Estimates for ideal, clean interfaces

P63/mmc Hf(0001) on I-42d MgSiAs2(110) by ML-r2SCAN+rVV10 (remark: this method failed a lab check: work of separation) -> work of separation 2.64 J/m²
Fm-3m ZrN(100) on P-3m1 Sm2O2S(0001) by ML-r2SCAN+rVV10 (remark: this method failed a lab check: work of separation) -> work of separation 1.88 J/m²
Ti (0001) coating on Ti-terminated 211 MAX-structured Ti2SnC (0001) by ML-r2SCAN+rVV10 (remark: this method has passed no lab check, and failed one on pairs that react) -> work of separation 4.39 J/m²
Cmmm Nb5B6 (010)/Pm-3m LaSn3 (110) interface by ML-r2SCAN+rVV10 -> work of separation 3.07 J/m²
Pnma CaZrO3 (100)/P-3m1 SnSe2 (0001) interface by ML-r2SCAN+rVV10 -> work of separation 0.5 J/m²
Fddd TiGe2 (111)/P4/mmm K2PtCl4 (111) interface by ML-r2SCAN+rVV10 (remark: this method failed a lab check: work of separation) -> work of separation 0.39 J/m²
P63/mmc Ta2GaC(0001) on Fm-3m TiC(100) by ML-r2SCAN+rVV10 -> work of separation 4.29 J/m²
Im-3m Ra(110) on Pna21 BeSiN2(010) by ML-r2SCAN+rVV10 (remark: this method failed a lab check: work of separation) -> work of separation 1.44 J/m²
Pm-3m TbZn (110)/P4/mbm Mo3B2 (201) interface by ML-r2SCAN+rVV10 -> work of separation 3.57 J/m²
Fd-3m TiW(100) [bcc (100)] on P4/mmm FePd(001) by ML-r2SCAN+rVV10 -> work of separation 5.57 J/m²
Pm-3m AuZn (110)/Pm-3m TmMg (100) interface by ML-r2SCAN+rVV10 -> work of separation 3.08 J/m²
Pm-3n Nb3Te (110)/I41/a BaWO4 (101) interface by ML-r2SCAN+rVV10 (remark: this method failed a lab check: work of separation) -> work of separation 1.23 J/m²